Estimates, from a fitted model

Columns: ML-estimated bandgap [electron volts]; ML-estimated volume per atom [Å^3]; ML-estimated low-frequency dielectric constant
CsSnCl2.65Br0.35 is 2.59 35 27.5
Zr0.91Ti0.09S3 is 1.83 20 10.5
InSb0.16P0.84 is 0.97 27 13.8
silver samarium oxide AgSmO2 is 3.45 17.6 10.7
K6Ag9Sb5 is 0.97 29 13.6
Na2Zn3(GeS4)2 is 3.18 22 8.5
Zn2SO is 2.97 15.6 8.9
copper gallium indium selenide CuGa0.61In0.39Se2 is 1.33 23 11.3
ordered Ga0.5Al0.5BiO3 is 3.15 13.3 38.3
Li3EuMn0.9Fe0.1C3 is 0.82 12.7 16.3
BaSi2Se11In4 is 2.18 27 13.9
GaAs0.88Bi0.12 is 0.71 24 15.1
silver magnesium indium telluride AgMg2InTe4 is 1.69 33 8.9
Ag3Ta0.75Nb0.25Te4 is 1.46 31 8.0
copper lithium nickel oxide Cu3LiNi2O6 is 1.05 9.5 12.3
trigonal Sn0.9Hf0.1SiTe3 (P-31m) is 0.63 31 25.0